Neural-network predictions for materials that may not exist (not simulated directly)

ML-r²SCAN run on Bi4Cu4Mn3Ti4 in P-31m finished: estimated band gap = 0.0 eV
ML-HSE run on Ba3CuTe6Tm in C2/c finished: electronic permittivity = 9
ML-HSE run on Be2H6Ra in C2/c finished: electronic permittivity = 3.5
ML-r²SCAN run on CuGe4La2Rh3 in P-4m2 finished: formation energy = -0.8 eV/atom
ML-r²SCAN run on BLiO3Zn(001) surface in P-42m finished: ionization energy = 5.1 eV
ML-r2SCAN+rVV10 run on ZnP2(001) grown on MgO(100) (remark: this method failed a lab check) finished: work of separation = 0.5 J/m²
ML-r2SCAN+rVV10 run on Br4Cl2PbTl2Zn in P1 finished: hole mass = 1.0 m_e
ML-r²SCAN run on Al3Cr in Pm-3m finished: mean linear thermal expansion at 300 K = 15 ppm/K
ML-HSE run on RbY3Cr2O8(OH)6 in R-3m finished: estimated band gap = 4.2 eV
ML-HSE06+SOC run on In0.5Ga0.5As0.9375Sb0.0625/InP on InP(001) (remark: this method failed a lab check) finished: hole barrier from the first layer into the second = 0.5 eV
ML-r2SCAN+rVV10 with HSE06 band edges run on Sr(10-10) deposited on ZnSiO3(100) (remark: this method failed a lab check) finished: electron barrier = 0.6 eV
ML-r2SCAN+rVV10 with HSE06 band edges run on single-layer PdSe2 supported on In(101) (remark: this method failed a lab check) finished: electron barrier = 0.6 eV
ML-HSE06 on a learned potential's paths run on MgH2C3N3 in I-42d, Mg migration by the vacancy mechanism, charge: 2, path: the easiest finished: migration barrier = 1.2 eV
ML-r2SCAN+rVV10 run on BaS3Zr(10-10) surface in P6_3/mmc finished: ionization energy = 4.9 eV
ML-r2SCAN+rVV10 run on AlSb(21-30) surface in P6_3mc finished: surface energy = 0.7 J/m2
ML-r²SCAN run on crystalline HfTaN2 gate on a-Al2O3, with 4.5 O/nm² at the interface (remark: a learned potential made the glass) finished: unrelaxed work of separation = 4.5 J/m²